These calculated values have been blurred a little, so none is exact.

The approximate r2SCAN functional places the segregation energy E$_{seg}$ from the Si$_{0.5}$Ge$_{0.5}$ interior for the oxygen interstitial defect at the interface formed by Si$_{0.5}$Ge$_{0.5}$ on the (110) face of silicon (0.6·10¹⁴ at./cm²) (remark: the alloy is an ordered stand-in) at 0.13 eV.
The entry for the hydrogen interstitial defect at the interface formed by Si$_{0.75}$Ge$_{0.25}$ on the (001) face of silicon (1.69·10¹⁴ at./cm²) (remark: the alloy is an ordered stand-in) records the approximate HSE06 segregation energy E$_{seg}$ from the Si$_{0.75}$Ge$_{0.25}$ interior as -0.08 eV.
The table lists the approximate r2SCAN segregation energy E$_{seg}$ from the GaAs interior for a substitutional B impurity (Al or Ga site) at the Al$_{0.25}$Ga$_{0.75}$As/GaAs(001) interface (1.56·10¹⁴ at./cm²) as 0.06 eV.
This section concerns Na as an interstitial at the interface of GaAs on Ge(001) (1.55×10¹⁴ per cm²), whose E(impurity at interface) − E(impurity in bulk Ge) in approximate r2SCAN is -0.09 eV.
The predicted segregation energy E$_{seg}$ from the Si$_{0.5}$Ge$_{0.5}$ interior for the copper interstitial defect at the interface formed by Si$_{0.5}$Ge$_{0.5}$ on the (111) face of silicon (0.65·10¹⁴ at./cm²) (remark: another sort of site lies lower; the alloy is an ordered stand-in), using approximate r2SCAN, is -0.26 eV.
Note on the copper interstitial defect at the interface formed by Si$_{0.5}$Ge$_{0.5}$ on the (110) face of silicon (1.19·10¹⁴ at./cm²) (remark: the alloy is an ordered stand-in): segregation energy E$_{seg}$ from the Si$_{0.5}$Ge$_{0.5}$ interior with approximate r2SCAN is -0.18 eV.
The approximate HSE06 prediction for the segregation energy E$_{seg}$ from the In$_{0.5}$Ga$_{0.5}$P interior of Be in place of Al, Ga or In at the interface of In0.5Al0.5P on In0.5Ga0.5P(001) (1.55×10¹⁴ per cm²) is about 0.1 eV.
For reference, the approximate r2SCAN segregation energy E$_{seg}$ from the Si$_{0.5}$Ge$_{0.5}$ interior for the fluorine interstitial defect at the interface formed by Si$_{0.5}$Ge$_{0.5}$ on the (111) face of silicon (1.95·10¹⁴ at./cm²) (remark: the alloy is an ordered stand-in) is -0.03 eV.
Method: approximate r2SCAN; property: segregation energy E$_{seg}$ from the Al$_{0.5}$Ga$_{0.5}$As interior; structure: Al$_{0.5}$Ga$_{0.5}$As on (001) GaAs with O substitution for As at the interface (0.78·10¹⁴ at./cm²); value: about -0.02 eV.
